Estimated by a model fitted to DFT

| Crystal | Functional | Remark | Work of separation [J m⁻²] |
|---|---|---|---|
| Zr3AlN (010)/MgAg (110) interface | ML-r2SCAN+rVV10 | - | 2.82 |
| Cu3Sn (100)/GeS (100) interface | ML-r2SCAN+rVV10 | this method failed a lab check: work of separation | 0.66 |
| Fm-3m Ni(111) on I4/mcm Hf2Si(101) | ML-r2SCAN+rVV10 | - | 3.96 |
| SrTl (110)/HfRu (100) interface | ML-r2SCAN+rVV10 | - | 2.66 |
| NbAs (103)/InBi (001) interface | ML-r2SCAN+rVV10 | - | 0.71 |
| NiAl (110)/BaNbO3 (110) interface | ML-r2SCAN+rVV10 | - | 1.52 |
| P-6m2 WC(10-11) on Fm-3m Al(110) | ML-r2SCAN+rVV10 | - | 3.52 |
| Pm-3m TiIr3(100) on P63/mcm Zr5Si3(10-10) | ML-r2SCAN+rVV10 | - | 5.92 |
| Pm-3m LaMg(110) on R-3m LaCuO2(11-20) | ML-r2SCAN+rVV10 | this method failed a lab check: work of separation | 1.39 |
| FeB (110)/BeTe (100) interface | ML-r2SCAN+rVV10 | this method failed a lab check: work of separation | 1.38 |
| Pt2Si (112)/In (110) interface | ML-r2SCAN+rVV10 | - | 2.32 |
| Ti2O (0001)/V2B3 (010) interface | ML-r2SCAN+rVV10 | - | 5.04 |
| Cr3C2 (001)/PbSe (100) interface | ML-r2SCAN+rVV10 | this method failed a lab check: work of separation | 2.23 |
| W (110)/Zr-terminated SrZrO3 (010) interface | ML-r2SCAN+rVV10 | this method failed a lab check: a work of adhesion's change between two substrates | 1.86 |
| Y2Si2O7 (110)/Cu3TaSe4 (110) interface | ML-r2SCAN+rVV10 | - | 0.62 |
| BaPd (010)/VNi3 (001) interface | ML-r2SCAN+rVV10 | - | 1.85 |
| Pd3Sn (100)/TiCoSb (110) interface | ML-r2SCAN+rVV10 | this method failed a lab check: work of separation | 3.34 |
| Fm-3m K2PtCl6(111) on I41/amd LuPO4(100) | ML-r2SCAN+rVV10 | - | 0.62 |
| Pnma Nb2C(100) on F-43m BeSe(100) | ML-r2SCAN+rVV10 | this method failed a lab check: work of separation | 2.68 |
| Ag (111)/CaO (001) interface | ML-r2SCAN+rVV10 | this method failed a lab check: a work of adhesion's change between two substrates | 0.73 |
| GaAs (110)/cubic CsPbBr3 (110) interface | ML-r2SCAN+rVV10 | - | 0.44 |
| Cmcm Fe3Al2Si4(001) on Pbca ZnSb(010) | ML-r2SCAN+rVV10 | this method failed a lab check: work of separation | 1.85 |
| Cr5B3 (101)/Ge (100) interface | ML-r2SCAN+rVV10 | this method failed a lab check: work of separation | 2.99 |
| Fm-3m MgS(100) on Pna21 BiInO3(100) | ML-r2SCAN+rVV10 | - | 0.86 |
| P63/mmc Zr(10-10) on P4/nmm ZrS(001) | ML-r2SCAN+rVV10 | - | 2.19 |
| PdGa (110)/Mo2C (010) interface | ML-r2SCAN+rVV10 | - | 3.4 |
| Fm-3m NiSi2(111) on P63/mcm Zr5Al3C(10-10) | ML-r2SCAN+rVV10 | - | 2.9 |
| YbHg (110)/tetragonal GeO2 (110) interface | ML-r2SCAN+rVV10 | this method failed a lab check: work of separation | 2.47 |
| Os (0001)/Cu2HgGeS4 (103) interface | ML-r2SCAN+rVV10 | this method failed a lab check: work of separation | 2.88 |
| Ga2Te5 (100)/AgScSe2 (10-10) interface | ML-r2SCAN+rVV10 | - | 0.29 |
| K (111)/bcc W (110) interface | ML-r2SCAN+rVV10 | - | 1.18 |
| Pd7Se2 (001)/KMgF3 (100) interface | ML-r2SCAN+rVV10 | this method failed a lab check: work of separation | 0.5 |